{"compound": "amorphous Ge7Lu65S28", "method": "ML-r2SCAN+rVV10", "remark": "a learned potential made the glass", "ρ [g/cm³]": 10.11}